Values estimated by a neural network for known or invented materials (not calculations)

[ML-HSE06 + spin-orbit coupling] In0.8125Al0.1875Sb/In0.6875Al0.3125As0.8125Sb0.1875 interface grown on GaAs(001) (remark: this method failed a lab check): hole barrier from the first layer into the second = 0.93 eV
[ML-HSE06 + spin-orbit coupling] Hg0.3125Zn0.6875Se0.375Te0.625/MgSe0.625Te0.375 interface grown on ZnTe(001) (remark: this method failed a lab check): hole barrier from the first layer into the second = 0.88 eV